Estimates from a network trained on simulations for possibly hypothetical materials (not first-principles results).

We ran ML-r2SCAN+rVV10 on a (0 1 0)-oriented orthorhombic As1 Bi3 O6 surface (Cmc21, #36) (from the bulk band edges) and found that its E_vac − E_VBM is 6.10 eV.

When a (10-14)-oriented rhombohedral B6 Si3 V3 Zr5 surface (R3m, #160) is calculated with ML-r²SCAN, the work function φ is 3.85 eV.

We ran ML-r2SCAN+U on rhombohedral Mn1 O6 Sn1 Y2 (R3, #146) and found that its m_h is 7.5 mₑ.

We ran ML-r2SCAN+rVV10 on amorphous Si0.55Al0.25Zr0.2O1.875 (remark: a learned potential made the glass) and found that its formation energy per atom is -3.13 eV/atom.

We ran ML-r2SCAN+rVV10 with HSE06 band edges on a monoclinic ZrO2(110)/ZrSiO4(100) heterostructure and found that its hole barrier from ZrO2 into ZrSiO4 is 0.86 eV.

We ran ML-r2SCAN, quasi-harmonic to first order on rhombohedral Ti2 Y1 Zn9 (R-3m, #166) and found that its α_V/3 at room temperature (r2SCAN) is 15.3 ×10⁻⁶ K⁻¹.

When tetragonal Br4 Cs2 I4 Na1 Rb2 Tl3 (I-4m2, #119) is calculated with ML-r2SCAN+rVV10, the m_h is 1.09 mₑ.

We ran ML-r²SCAN on the (100) surface of LuMoB4 (Pbam) and found that its E_ad of H using r²SCAN is -1.38 eV.

We ran ML-r2SCAN+rVV10 on hexagonal Ba2 Bi1 Fe1 Te5 (P-6m2, #187) and found that its CBM effective mass is 2.48 mₑ.

We ran ML-HSE06 + SOC on the In0.375Al0.625As0.1875P0.8125/HgxZn1−xS (x = 0.5) interface on a (110) GaAs substrate (remark: this method failed a lab check) and found that its hole barrier from In0.375Al0.625As0.1875P0.8125 into Hg0.5Zn0.5S is 0.43 eV.

We ran ML-r²SCAN on cubic In1 O6 Rh1 Ru1 (F-43m, #216) and found that its plasma frequency ω_p is 1.42 eV.

We ran ML-r2SCAN+rVV10 on I4/mmm In(110) on R-3m HgIn(01-12) (remark: this method failed a lab check) and found that its work of separation (WoS) is 1.01 J m⁻².